Estimates, from a fitted model

Columns: ML-estimated band gap [eV]; ML-estimated polycrystalline bulk modulus [GPa]; ML-estimated thermal conductivity [W/(m K)]
Ag12Tm6Rb4Te17: 1.3 31 0.471
Ca4Pd7O18: 1.4 120 7.6
Fe2MnLaH7: 1.3 73 3.83
Na2B4S0.8O6.2: 5.1 54 3.01
ZnScCsSe3: 2.1 29 1.02
Ag2In2Al2BaSe8: 2.0 38 0.416
KV0.1Ge0.9I3: 1.5 13 0.386
barium thioaluminate (BaAl2S4): 5.0 38 1.95
Ca3Ta7Se19 (P63/m): 0.59 41 1.86
CdIn27Ga3Te46: 1.0 27 0.80
Nb2ScNO5: 2.5 200 3.12
SnZnEuS4: 2.2 41 1.32
Ga1.6Sb0.4Se0.15: 0.79 50 8.5
Sc2TeSe2: 1.1 47 2.53
SnZnLi2O4 (Pc): 3.9 90 7.8
AgMgTe3B: 1.8 41 0.83
Lu0.4Ho0.6TaO4: 5.0 170 2.45
BiVCl8: 1.9 13 0.71
KTaSe2: 1.1 69 3.21
Na1.96Li0.04O2: 3.0 50 2.73
GdFe2Bi0.8La0.2O6 (Pnma): 2.0 160 2.37
BiSrBS4: 2.2 29 0.85
AsSF: 3.0 15 2.03
BaGd0.6Mo5.4O8: 0.63 160 2.61